Learned estimates of DFT results (not first-principles results)

AuDy3H (Cmcm) by ML-r2SCAN+rVV10 → minimum plasma frequency 1.82 eV
Fe15Ti6Hf4Ge10 (I-4m2) by ML-r2SCAN → bulk resistivity × electron mean free path 68 ×10⁻¹⁶ Ω m²
BaRaSb2F14 (Cc) by ML-r2SCAN → maximum phonon gap 115 1/cm
PtCa6Se2O12 (P1) by ML-r2SCAN + spin-orbit coupling → linear spin-splitting coefficient for holes 0.0933 eV Å
Au4Ga2V4K (Ia-3) by ML-r2SCAN → bare conduction-electron plasma energy Ep 1.91 eV
NaNi2Ge4Pd3Rh2 (Pmc21) by ML-r2SCAN → average interband ε₂ between 800 and 2500 nm 36.1
MnInO3 (indium manganite) (P63/mmc), (10-12) surface plane by ML-r2SCAN+U → isotropic surface stress f (tensile positive) 0.60 N/m
As2Rh3CuSi4 (P-4m2) by ML-r2SCAN → minimum plasma frequency 3.30 eV